However they are worded, all statements below give machine-learned estimates of the named method's results, not calculations or measurements. Some random noise has been added.

Surrogate r2SCAN meta-GGA | interstitial Al at the junction of CrGe and Si(111) (remark: an idealized interface) | bulk-to-interface segregation energy | -1.6 eV
In surrogate r2SCAN meta-GGA, the best-site segregation energy (interface minus semiconductor interior) associated with Ni at an interstitial site at an interface site in the LaGe/Ge(110) stack (remark: an idealized interface) is -1.6 eV.
Modelling a single Nb interstitial placed at the Mo (bcc)-on-Si(001) interface (remark: an idealized interface) with surrogate r2SCAN meta-GGA, one finds that the interfacial dopant segregation energy is -2.41 eV.
The surrogate r2SCAN meta-GGA segregation energy (final minus initial energy as the dopant leaves the semiconductor interior for the best interface site) for a substitutional In atom at the plane of contact between CoSi and Ge(111) (remark: an idealized interface) is about -1.5 eV.
With the surrogate r2SCAN meta-GGA functional, the segregation energy (negative when the best interface site is more stable than a site inside the semiconductor) for Hf3Si2 on Si(111) with one Li atom in an interstitial position at the interface (remark: an idealized interface) works out to about -0.1 eV.
The surrogate r2SCAN meta-GGA value of the segregation energy (final minus initial energy as the dopant leaves the semiconductor interior for the best interface site) for the Sr (fcc)/Si(001) interface with interstitial Ni (remark: an idealized interface) is -0.78 eV.
In surrogate r2SCAN meta-GGA, the bulk-to-interface transfer energy (dopant energy at the best interface site minus that in the semiconductor) associated with As on a host lattice site at an interface site in the amorphous Zr0.7La0.3O1.85/Si(001) stack (remark: an idealized interface; a learned potential made the glass) is about -0.9 eV.
Turning to a substitutional Sb atom where CoSi (FeSi type) meets Ge(111) (remark: an idealized interface), the surrogate r2SCAN meta-GGA interface segregation energy (referenced to the dopant inside the semiconductor, negative if the best interface site attracts it) amounts to -1.2 eV.
The interface segregation energy for the V3Pt (relaxed from COD 1538794)/Si(111) interface with Cr at an interstitial site (remark: an idealized interface), according to surrogate r2SCAN meta-GGA, is about -1.5 eV.
Surrogate r2SCAN meta-GGA puts the interface segregation energy (lowest-energy interface site minus semiconductor bulk site) for the Au_i defect at the junction of Cr and Si(001) (remark: an idealized interface) at -3.0 eV.
For a system consisting of a single N atom replacing Ge at the interface of Ge(110) with an overlayer of LaGe (remark: an idealized interface), the surrogate r2SCAN meta-GGA bulk-to-interface segregation energy is -3.6 eV.
Result for the AuCu3/Si(001) heterointerface hosting a single Ta interstitial (remark: an idealized interface), surrogate r2SCAN meta-GGA level, segregation energy (best interface site versus semiconductor bulk, negative values favour pile-up): -1.82 eV.
The short answer is that the surrogate r2SCAN meta-GGA segregation energy (final minus initial energy as the dopant leaves the semiconductor interior for the best interface site) for the Ta interstitial placed at the NbNi3-on-Si(001) interface (remark: an idealized interface) is -2.5 eV.
Turning to interstitial Na at the plane of contact between Y5Ge3 (Mn5Si3 type) and Si(001) (remark: an idealized interface), the surrogate r2SCAN meta-GGA interfacial segregation energy (energy at the preferred interface site, taking the semiconductor interior as zero) amounts to -0.15 eV.
